{"formula": "In(101) coating on CuAlO2(01−12)", "xc": "ML-r²SCAN+rVV10 with HSE06 band edges", "n-type SBH [eV]": 1.35}
{"formula": "Au(001) coating on Ta3N5(011)", "xc": "ML-r²SCAN+rVV10 with HSE06 band edges", "n-type SBH [eV]": 0.29}
{"formula": "CuZn(110) coating on LiAlO2(100)", "xc": "ML-r²SCAN+rVV10 with HSE06 band edges", "n-type SBH [eV]": 2.64}
{"formula": "Fe(110) coating on KCl(110)", "xc": "ML-r²SCAN+rVV10 with HSE06 band edges", "n-type SBH [eV]": 2.16}
{"formula": "Pt(111) coating on TiO2-terminated BaTiO3(001)", "xc": "ML-r²SCAN+rVV10 with HSE06 band edges", "n-type SBH [eV]": 0.54}
{"formula": "Pt3Sn(111) coating on NaCl(110)", "xc": "ML-r²SCAN+rVV10 with HSE06 band edges", "n-type SBH [eV]": 3.39}
{"formula": "Pd(111) coating on NaTaO3(120)", "xc": "ML-r²SCAN+rVV10 with HSE06 band edges", "n-type SBH [eV]": 0.85}
{"formula": "CuAu(101) on MgF2(110) (rutile structure)", "xc": "ML-r²SCAN+rVV10 with HSE06 band edges", "n-type SBH [eV]": 3.19}
{"formula": "Al(111) coating on LaScO3(100)", "xc": "ML-r²SCAN+rVV10 with HSE06 band edges", "n-type SBH [eV]": 1.70}
{"formula": "Ta(110) coating on β-silicon nitride-type Si3N4(0001)", "xc": "ML-r²SCAN+rVV10 with HSE06 band edges", "n-type SBH [eV]": 3.46}
{"formula": "Ni(001) on ZnGa2O4(001) (spinel structure)", "xc": "ML-r²SCAN+rVV10 with HSE06 band edges", "n-type SBH [eV]": 1.12}
{"formula": "Au(001) coating on LiGaO2(010)", "xc": "ML-r²SCAN+rVV10 with HSE06 band edges", "n-type SBH [eV]": 2.20}
{"formula": "Ir(111) coating on corundum-type In2O3(01−12)", "xc": "ML-r²SCAN+rVV10 with HSE06 band edges", "n-type SBH [eV]": 0.17}
{"formula": "Cu(001) coating on MgF2(110)", "xc": "ML-r²SCAN+rVV10 with HSE06 band edges", "n-type SBH [eV]": 2.80}
{"formula": "Ag(001) coating on CaWO4(001)", "xc": "ML-r²SCAN+rVV10 with HSE06 band edges", "n-type SBH [eV]": 0.98}
{"formula": "Cu3Au(111) on YAlO3(100) (orthorhombic perovskite structure)", "xc": "ML-r²SCAN+rVV10 with HSE06 band edges", "n-type SBH [eV]": 3.48}